{"compound": "P63/mmc Re(0001) on P4/nmm BiOF(001)", "method": "ML-r2SCAN+rVV10", "remark": "this method failed a lab check", "W_sep [J/m²]": 0.83}